| formula | symmetry | system | functional | remark | result |
|---|---|---|---|---|---|
| F-43m SiC(110) on Cm ScAl3N4(010) [wurtzite (11-20)] | - | - | ML-r2SCAN+rVV10 | this method failed a lab check | work of separation W<sub>sep</sub> 2.8 J m⁻² |
| triclinic Hg<sub>7</sub>Zn<sub>16</sub>OsSe<sub>16</sub>S<sub>8</sub> | P1, triclinic | - | ML-r²SCAN | - | incompressibility 61 GPa |
| hexagonal LaPt<sub>4</sub>In<sub>4</sub> (0001) | P6<sub>3</sub>/mmc, hexagonal | - | ML-DFT-LDA | - | E<sub>surf</sub> 1.1 J m⁻² |
| orthorhombic Pt<sub>2</sub>InSb | Pbcm, orthorhombic | - | ML-r²SCAN | - | formation energy from the elements -0.5 eV/atom |
| monoclinic Ir<sub>6</sub>H<sub>11</sub>N<sub>3</sub> | C2/c, monoclinic | - | ML-r2SCAN+rVV10 | - | estimated energy band gap 0.0 eV |
| triclinic Rb<sub>2</sub>Y<sub>3</sub>Bi<sub>3</sub>O<sub>13</sub> | P1, triclinic | - | ML-HSE | - | clamped-ion dielectric permittivity ε(∞) 3.9 |
| VB<sub>2</sub>(10-11) with a NiGe(011) overlayer | - | - | ML-r2SCAN+rVV10 | this method failed a lab check | work of separation W<sub>sep</sub> 2.3 J m⁻² |
| tetragonal BaPbSeIF | P4/nmm, tetragonal | - | ML-r²SCAN | - | shear modulus G 15 GPa |
| W(110)–KCl(110) interface | - | - | ML-r2SCAN+rVV10 with HSE06 band edges | - | electron injection barrier 2.1 eV |
| Cs2PbC14Bi6 | P-4m2 | (211) surface | ML-r²SCAN | - | E<sub>surf</sub> 0.4 J m⁻² |
| monoclinic Sr<sub>2</sub>Ca<sub>2</sub>Sn<sub>2</sub>SeS<sub>7</sub> | Pc, monoclinic | at 300 K | ML-r2SCAN+rVV10 | - | κ<sub>L</sub> (isotopically pure) 0.7 W/m-K |
| monolayer WSe2 on Ni(111) | - | - | ML-r2SCAN+rVV10 with HSE06 band edges | this method failed a lab check | electron injection barrier 0.8 eV |